Learned estimates of DFT results (not calculations)

Li2S6Sc2Zr (space group P-31m, No. 162), at a temperature of 300 K; ML-r²SCAN; isotopically pure κph: 3.12 W/m-K
AuPBr2 (space group C2/m), temperature: 300; ML-r2SCAN+rVV10; r2SCAN-BTE orientationally averaged lattice thermal conductivity at 300 K in the isotopically pure limit: 1.71 W/m-K